Machine-learning estimates, not calculations

Within surrogate r2SCAN+rVV10, Fm-3m Au(111) on P-3m1 TiTe2(0001) is found to have a work of separation of 0.79 J/m2.

Within surrogate r2SCAN+rVV10, Fm-3m Al(100) on P4/mbm Nb3B2(111) is found to have a work of separation of 3.79 J/m2.

Within surrogate r2SCAN+rVV10, P63/mcm Zr5Al3C(0001) on R3m InSe(0001) (remark: this method failed a lab check: work of separation) is found to have a work of separation of 1.74 J/m2.

Within surrogate r2SCAN+rVV10, the Pbam Y4C5(100)/P6/mmm NbAu2(11-20) interface is found to have a work of separation of 2.12 J/m2.

Within surrogate r2SCAN+rVV10, the Pm-3n Cr3Si(100)/F-43m AlSb(100) interface (remark: this method failed a lab check: work of separation) is found to have a work of separation of 2.82 J/m2.

Within surrogate r2SCAN+rVV10, the Pm-3m HfIr3(100)/P6_3/mmc NbSe2(0001) interface is found to have a work of separation of 2.52 J/m2.

P63/mmc C(0001) on Fm-3m SrO(100) was studied in surrogate r2SCAN+rVV10 (remark: this method failed a lab check: work of separation), where its work of separation equals 0.37 J/m2.

Within surrogate r2SCAN+rVV10, the P6_3/mmc BaAgSb(11-20)/R-3m Sr2NI(10-14) interface is found to have a work of separation of 0.68 J/m2.

Within surrogate r2SCAN+rVV10, the Pm-3n V3Si(110)/Pm-3m CsCl(110) interface (remark: this method failed a lab check: work of separation) is found to have a work of separation of 0.75 J/m2.

Pmmn Cu3Sn(001) on Fm-3m CoSi2(111) was studied in surrogate r2SCAN+rVV10, where its work of separation equals 1.81 J/m2.

C2/m Ni3Sn4(100) on Immm Ti3B4(001) was studied in surrogate r2SCAN+rVV10, where its work of separation equals 3.75 J/m2.

Within surrogate r2SCAN+rVV10, the Fd-3m MgCu2(100)/Fm-3m NbC(100) interface is found to have a work of separation of 2.26 J/m2.

Within surrogate r2SCAN+rVV10, the C2/m Hf2Te(001)/Fm-3m Al(110) interface is found to have a work of separation of 1.09 J/m2.

Within surrogate r2SCAN+rVV10, Pm-3m TbZn(111) on Pm-3m YB6(111) is found to have a work of separation of 2.31 J/m2.

Within surrogate r2SCAN+rVV10, I-43d Cu15Si4(100) on Fm-3m RbBr(100) (remark: this method failed a lab check: work of separation) is found to have a work of separation of 0.45 J/m2.

Within surrogate r2SCAN+rVV10, the P6_3/mmc RhTe(10-11)/P4/mmm PdHg(101) interface is found to have a work of separation of 1.73 J/m2.

the P4_2/mnm SnO2(100)/P-3m1 HfSe2(0001) interface was studied in surrogate r2SCAN+rVV10, where its work of separation equals 0.29 J/m2.

Within surrogate r2SCAN+rVV10, I4/mcm Co2B(101) on P63mc CuI(10-10) (remark: this method failed a lab check: work of separation) is found to have a work of separation of 1.61 J/m2.

Within surrogate r2SCAN+rVV10, the Pm-3m FeCo(110)/P-3m1 Mg3Sb2(10-11) interface (remark: this method failed a lab check: work of separation) is found to have a work of separation of 1.86 J/m2.

Within surrogate r2SCAN+rVV10, the I4_1/a AgTcO4(112)/P6_3mc CdS(11-20) interface is found to have a work of separation of 0.66 J/m2.

Within surrogate r2SCAN+rVV10, Pnnm InS(010) on R-3m GaGeTe(0001) is found to have a work of separation of 0.24 J/m2.

the Pnnm CaCl2(010)/Pm-3m Sr3BiN(110) interface was studied in surrogate r2SCAN+rVV10, where its work of separation equals 0.42 J/m2.

P63/mmc NiSb(10-10) on P4/mmm CuAu(110) was studied in surrogate r2SCAN+rVV10, where its work of separation equals 1.79 J/m2.

the P-3m1 TiSe2(0001)/Fd-3m NdMg2(111) interface was studied in surrogate r2SCAN+rVV10, where its work of separation equals 2.09 J/m2.

Pm-3m SrTl(100) on Pm-3m Ti3InN(100) was studied in surrogate r2SCAN+rVV10, where its work of separation equals 2.49 J/m2.

the Pnma Nb2C(100)/I4/mmm Y2BiO2(001) interface was studied in surrogate r2SCAN+rVV10, where its work of separation equals 2.36 J/m2.

Pnnm CrB4(001) on Pm-3m Fe4N(110) was studied in surrogate r2SCAN+rVV10, where its work of separation equals 4.5 J/m2.

the Pmmn Ag3Sn(021)/P6_3mc AlN(10-10) interface was studied in surrogate r2SCAN+rVV10 (remark: this method failed a lab check: work of separation), where its work of separation equals 1.67 J/m2.

the I4/mcm Ta5Si3(110)/Fm-3m Al(110) interface was studied in surrogate r2SCAN+rVV10, where its work of separation equals 3.55 J/m2.

Within surrogate r2SCAN+rVV10, the I4_1md TaAs(001)/P6_3/mmc TlInS2(0001) interface (remark: this method failed a lab check: work of separation) is found to have a work of separation of 0.86 J/m2.

Within surrogate r2SCAN+rVV10, the P-42_1c Pd4S(110)/P4_2/mnm MoO2(100) interface is found to have a work of separation of 1.41 J/m2.

the P6/mmm ZrB2(10-11)/F-43m CdTe(100) interface was studied in surrogate r2SCAN+rVV10 (remark: this method failed a lab check: work of separation), where its work of separation equals 1.7 J/m2.